Surrogate-model predictions

P3221 CaIr2P2(10-10)/Pm-3m Ca3BiN(100) interface | ML-estimated r2SCAN+rVV10 | work of separation: 1.58 J/m²
Fd-3m HfW2(110)/R-3m RbNdS2(10-14) interface | ML-estimated r2SCAN+rVV10 (remark: this method failed a lab check: work of separation) | work of separation: 1.6 J/m²
Fd-3m MgAl2O4(100)/R-3m CuGaO2(01-12) interface | ML-estimated r2SCAN+rVV10 | work of separation: 1.85 J/m²
I-42d CuPN2(101) on F-43m AlSb(100) | ML-estimated r2SCAN+rVV10 | work of separation: 2.34 J/m²
P-3m1 NiTe2(0001)/I4/mmm Y2BiO2(101) interface | ML-estimated r2SCAN+rVV10 | work of separation: 0.91 J/m²
Pm-3m TmTl(111)/Fm-3m Ag(110) interface | ML-estimated r2SCAN+rVV10 | work of separation: 1.99 J/m²
I4/mmm TaNi2(001) on Fm-3m Al(110) | ML-estimated r2SCAN+rVV10 | work of separation: 3.93 J/m²
P63mc Ru7B3(10-10)/C2/m TaSb2(10-1) interface | ML-estimated r2SCAN+rVV10 | work of separation: 2.7 J/m²
I41/amd ThCl4(001)/I4/mmm Cs2HgO2(001) interface | ML-estimated r2SCAN+rVV10 | work of separation: 0.27 J/m²
P-62m TaN(10-10) on P63/mcm Hf5Si3(0001) | ML-estimated r2SCAN+rVV10 | work of separation: 4.35 J/m²
I4/mmm NbGa3(101)/Fm-3m Rh(111) interface | ML-estimated r2SCAN+rVV10 | work of separation: 4.29 J/m²
Pnma SrRuO3(010) on I-4 Cu2ZnSnS4(100) | ML-estimated r2SCAN+rVV10 (remark: this method failed a lab check: work of separation) | work of separation: 1.35 J/m²
Pm-3m Ni3Si(110)/F-43m SiC(110) interface | ML-estimated r2SCAN+rVV10 (remark: this method failed a lab check: work of separation) | work of separation: 3.94 J/m²
Pnma ZrPtGe(001)/Ccce AuSn4(010) interface | ML-estimated r2SCAN+rVV10 | work of separation: 2.16 J/m²
Fd-3m YPt2(111)/I4/mcm Ni2B(110) interface | ML-estimated r2SCAN+rVV10 | work of separation: 3.74 J/m²
P63/mmc Hf(0001) on Pm-3m ThTe(110) | ML-estimated r2SCAN+rVV10 | work of separation: 2.47 J/m²
P63/mmc Ti2AlC(0001) on F-43m InP(111)B | ML-estimated r2SCAN+rVV10 (remark: this method failed a lab check: work of separation) | work of separation: 3.78 J/m²
Fd-3m LuRh2(100)/R-3m Bi2Te3(0001) interface | ML-estimated r2SCAN+rVV10 (remark: this method failed a lab check: work of separation) | work of separation: 2.03 J/m²
P63mc MoN(10-11)/Fdd2 PdF4(010) interface | ML-estimated r2SCAN+rVV10 (remark: this method failed a lab check: work of separation) | work of separation: 5.17 J/m²
P63/mmc WSe2(0001)/C2/c CaGa4O7(20-1) interface | ML-estimated r2SCAN+rVV10 | work of separation: 0.32 J/m²
Fm-3m ZrN(100)/I41md NbAs(001) interface | ML-estimated r2SCAN+rVV10 | work of separation: 2.7 J/m²
P63/mmc Ho(0001)/Pm-3m ScAl3(100) interface | ML-estimated r2SCAN+rVV10 | work of separation: 2.72 J/m²
Pm-3m MgAu(100)/C2/m Ta2Te3(20-1) interface | ML-estimated r2SCAN+rVV10 | work of separation: 1.13 J/m²
Fm-3m Cs2PbCl6(100)/R-3c LaAlO3(01-12) interface | ML-estimated r2SCAN+rVV10 | work of separation: 0.65 J/m²